Surrogate-model predictions

ML-estimated HSE06 predicts that the Be_La-Ni_i complex in rhombohedral LaAlO3 has an energy released by the reaction Be_La(-1) + Ni_i(+3) → Be_La–Ni_i(+2) of 2.41 eV.
ML-predicted HSE06 gives carbon replacing a zirconium atom next to rhenium at a zirconium site in monoclinic ZrO2 a binding energy (positive if they attract) (Fermi level at mid-gap) of 0.88 eV.
ML-estimated HSE06 gives the Te_Ge substitutional defect in the first coordination shell of the As_Ge substitutional defect in germanium a binding energy (positive if they attract) (As_Ge(+1) + Te_Ge(+2) + e⁻ → As_Ge–Te_Ge(+2)) of -0.25 eV.
estimated HSE06 gives Zn on Si's site next to Zn on Si's site in 3C-SiC [F-43m] a binding energy (positive if they attract) (Fermi level at the valence band's top) of 0.23 eV.
surrogate HSE06 gives Ta on Hf's site next to interstitial vanadium (V, which isn't a vacancy) in monoclinic HfO2 [P21/c] a binding energy (positive means attraction) for (Ta$_\text{Hf}$-vanadium$_\text{i}$)$^{×}$ formed from Ta$_\text{Hf}^{×}$ + vanadium$_\text{i}^{×}$ of 0.65 eV.
ML-predicted HSE06 gives the first-neighbour pair formed by F at a site normally held by O and Be occupying one Hf site in Hf0.5Zr0.5O2 in hafnia's polar orthorhombic form, with Hf and Zr in alternate (001) planes (remark: shallow levels aren't counted) a thermodynamic +1/-1 level above the valence band of 1.1 eV.
ML-predicted HSE06 gives a nearest-neighbor pair of a C atom occupying an O site and a Be_Sc substitution in bixbyite Sc2O3 a complex binding energy with E_F at the conduction band's bottom of -0.17 eV.
surrogate HSE06 predicts that lithium substituting for magnesium next to substitutional yttrium on the magnesium sublattice in MgO [Fm-3m] has an equilibrium binding energy at the valence band's top of 0.2 eV.
ML-predicted HSE06 predicts that interstitial Cu next to interstitial N in silicon has a binding energy associated with Cu_i(+1) + N_i(0) → Cu_i–N_i(+1) of 0.76 eV.
ML-r2SCAN gives Al on interstitial sites in charge state -1 in MoS2 [P63/mmc] (bulk 2H) a migration enthalpy of 1.28 eV.
surrogate HSE06 predicts that a complex of As occupying one Al site and Zr substituting for Al at nearest-neighbour separation in wurtzite AlN [P63mc] (remark: shallow levels aren't counted) has an energy of the -2/-3 transition above the valence band top of 5.42 eV.
ML-predicted HSE06 predicts that substitutional F on the As sublattice diffusing with a As vacancy with charge +3 in GaAs [F-43m] (zinc-blende) has a migration enthalpy of 2.38 eV.
surrogate HSE06 predicts that a complex of Mg replacing a Ge atom and Zn substituting for Ge in quartz-type GeO2 has a binding energy (positive if they attract) (Mg_Ge(0) + Zn_Ge(-2) → Mg_Ge–Zn_Ge(-2)) of 1.21 eV.
estimated HSE06 gives the Al_La-C_O pair in hexagonal La2O3 (remark: shallow levels aren't counted) a transition level above valence band (0/-1) of 3.37 eV.
ML-predicted HSE06 predicts that the nearest-neighbour pair of P on the In sublattice and one Li atom in an interstitial position in bixbyite In2O3 [Ia-3] (remark: shallow levels aren't counted) has a transition level above valence band (+3/+1) of 2.18 eV.
ML-HSE06 predicts that Sc substituting for In and B substituting for In on neighbouring sites in InGaZnO4 [P2/m] (an ordered alloy) (remark: shallow levels aren't counted) has a +2/+1 level, VBM-referenced of 0.06 eV.